Surrogate-model predictions

| Formula | Method | Remark | Work of separation [J/m²] |
|---|---|---|---|
| Immm V3B4(001) on top of P63/mmc lithium phosphide (0001) | surrogate r2SCAN+rVV10 | this method failed a lab check: work of separation | 1.64 |
| Fm-3m palladium(111) on top of P63/mmc copper(II) sulfide (0001) | surrogate r2SCAN+rVV10 | - | 1.99 |